Surrogate-model predictions

Calculations on Fd-3m LaRh2(110) on Pm-3m PrMg(100) with estimated r²SCAN+rVV10 yield a work of separation W_sep of 3.08 J m-2. Calculations on Fm-3m Cu(110) on Im-3m Li(111) with estimated r²SCAN+rVV10 yield a work of separation W_sep of 2.3 J m-2. With estimated r²SCAN+rVV10, we obtain for the P63/mmc V2AlC(10-10)/Pnma ZrGe(010) interface a work of separation W_sep of 2.26 J m-2. With estimated r²SCAN+rVV10, we obtain for the Cmcm HfGe2(010)/Cmcm ZrSi2(001) interface a work of separation W_sep of 2.61 J m-2. Calculations on the R32 Ni3Se2(01-12)/Cmcm LaRh(010) interface with estimated r²SCAN+rVV10 yield a work of separation W_sep of 2.13 J m-2. With estimated r²SCAN+rVV10, we obtain for R-3m PtTe(0001) on Pnma PdSi(101) a work of separation W_sep of 1.16 J m-2. With estimated r²SCAN+rVV10, we obtain for Cu(111) on VSi2(0001) (C40 structure) (remark: this method has passed no lab check, and failed one on pairs that react) a work of separation W_sep of 3.22 J m-2. Calculations on Pm-3n V3Sn(111) on R-3m Ge4As2Te7(0001) with estimated r²SCAN+rVV10 (remark: this method failed a lab check: work of separation) yield a work of separation W_sep of 2.53 J m-2. With estimated r²SCAN+rVV10, we obtain for P4/mmm PdHg(101) on Fm-3m PtIn2(111) a work of separation W_sep of 1.68 J m-2. Calculations on the R-3m LiPb(01-12)/Pm-3m SrTiO3(110) interface with estimated r²SCAN+rVV10 (remark: this method failed a lab check: work of separation) yield a work of separation W_sep of 0.95 J m-2. With estimated r²SCAN+rVV10, we obtain for Fm-3m ScS(100) on Fm-3m YPo(100) a work of separation W_sep of 0.34 J m-2. With estimated r²SCAN+rVV10, we obtain for the Fm-3m Rb2PtCl6(110)/Fm-3m Na2O(110) interface a work of separation W_sep of 0.35 J m-2. Calculations on the F-43m InAs(100)/Pca21 PtGeSe(100) interface with estimated r²SCAN+rVV10 yield a work of separation W_sep of 1.29 J m-2. Calculations on the Ibam Ti6Ge5(010)/Pm-3n Nb3Pt(100) interface with estimated r²SCAN+rVV10 yield a work of separation W_sep of 3.84 J m-2. With estimated r²SCAN+rVV10, we obtain for the P6/mmm TiB2(10-12)/Pnma SnS(100) interface (remark: this method failed a lab check: work of separation) a work of separation W_sep of 1.98 J m-2. With estimated r²SCAN+rVV10, we obtain for the R-3m Bi(01-12)/P63mc BeO(11-20) interface (remark: this method failed a lab check: work of separation) a work of separation W_sep of 0.33 J m-2. Calculations on the R-3m RbErO2(10-14)/F-43m CuI(110) interface with estimated r²SCAN+rVV10 yield a work of separation W_sep of 0.45 J m-2. With estimated r²SCAN+rVV10, we obtain for a film of Os(0001) on YAlO3(010) (remark: this method failed a lab check: a work of adhesion's change between two substrates) a work of separation W_sep of 2.16 J m-2. Calculations on R-3m B6O(01-12) on Pnma LaBO3(101) with estimated r²SCAN+rVV10 yield a work of separation W_sep of 1.49 J m-2. Calculations on the R-3c Ti2O3(01-12)/Fm-3m Co(110) interface with estimated r²SCAN+rVV10 yield a work of separation W_sep of 2.99 J m-2. With estimated r²SCAN+rVV10, we obtain for the P63/mmc AgAlO2(10-10)/R-3m CuGaO2(01-12) interface a work of separation W_sep of 1.28 J m-2. Calculations on P-6m2 WC(10-11) on Cmce Ga(100) with estimated r²SCAN+rVV10 yield a work of separation W_sep of 2.99 J m-2. With estimated r²SCAN+rVV10, we obtain for the I4/mcm Ta2B(101)/I4mm BaSrTi2O6(100) [perovskite (110)] interface (remark: this method failed a lab check: work of separation) a work of separation W_sep of 2.37 J m-2. Calculations on the Pm-3n W(110)/P-4m2 AlInP2(112) [zincblende (110)] interface with estimated r²SCAN+rVV10 (remark: this method failed a lab check: work of separation) yield a work of separation W_sep of 3.06 J m-2.